Provenance: each value below was estimated by a machine-learned model emulating the named method, and none was calculated or measured. Some random noise has been added.

Method: ML-r2SCAN; property: segregation energy per atom (most stable interface position minus a position inside the semiconductor); structure: a single B atom replacing Si in the interfacial region of Mo3Ga/Si(001) (remark: an idealized interface); value: about -0.6 eV.
Question: For the Hf2Au/Si(110) interface with the Zn-on-Si substitution (remark: an idealized interface), what is the segregation energy per dopant atom in ML-r2SCAN? Answer: -1.60 eV.
The ML-r2SCAN value of the interfacial segregation energy for an interstitial Cu atom at the interface between RhSi and Si(110) (remark: an idealized interface) is -1.7 eV.
Applied to one vanadium atom in an interstitial position where ZrAs (relaxed from COD 9008970) meets Si(111) (remark: an idealized interface), ML-r2SCAN gives the segregation energy (minimum dopant energy over interface sites minus its energy within the semiconductor) as about -1.0 eV.
In the ML-r2SCAN description of As at a site normally held by Ge at an interface site in the LaRh3/Ge(001) stack (remark: an idealized interface), the segregation energy (best interface site versus semiconductor bulk, negative values favour pile-up) is about -1.1 eV.
We report the ML-r2SCAN segregation energy (minimum dopant energy over interface sites minus its energy within the semiconductor) for the YRh/Si(111) heterointerface hosting the H interstitial (remark: an idealized interface) as -1.7 eV.
For substitutional P where a-TaYO4 meets Si(001) (remark: an idealized interface; a learned potential made the glass), ML-r2SCAN gives the interface segregation energy (referenced to the dopant inside the semiconductor, negative if the best interface site attracts it) as about -0.6 eV.
Density functional theory with ML-r2SCAN puts the interface segregation energy for one H atom in an interstitial position located at the Ge(111)/ZrSi2 (C49) boundary (remark: an idealized interface) at -1.17 eV.
In this work, the interface segregation energy (referenced to the dopant inside the semiconductor, negative if the best interface site attracts it) for Ag at an interstitial site where Ta (bcc) meets Ge(111) (remark: an idealized interface) at the ML-r2SCAN level is -1.3 eV.
According to ML-r2SCAN, the dopant segregation energy (best interface site relative to the semiconductor interior, negative if the interface is preferred) for Sc3RuC4 on Si(110) with an interstitial N atom at the interface (remark: an idealized interface) equals about -3.63 eV.
What does ML-r2SCAN give for the interface segregation energy (referenced to the dopant inside the semiconductor, negative if the best interface site attracts it) of the Ga_Si substitutional defect in the interfacial region of Y2In/SiGe(001) (remark: an idealized interface)? -1.2 eV.
If ML-r2SCAN is used for substitutional S on the Ge site at the interface that Ge(111) forms with Ni3Si (remark: an idealized interface), the resulting segregation energy (dopant energy at the best interface site minus that inside the semiconductor) is -2.9 eV.
Turning to Ta on Ge(001) with interstitial Pd at the interface (remark: an idealized interface), the ML-r2SCAN interface segregation energy (lowest-energy interface site minus semiconductor bulk site) amounts to -2.72 eV.
The predicted dopant segregation energy for a-ScTaO4 on SiGe(001) with Be substituting for Si at the interface (remark: an idealized interface; a learned potential made the glass), using ML-r2SCAN, is about -1.2 eV.
ML-r2SCAN | a single S interstitial at the Nb3Ge/Ge(110) interface (remark: an idealized interface) | segregation energy per dopant atom | -1.61 eV
For a system consisting of the Al/Si(111) heterointerface hosting Zn substituting for Si (remark: an idealized interface), the ML-r2SCAN segregation energy (dopant energy at the best interface site minus that inside the semiconductor) is about -1.7 eV.
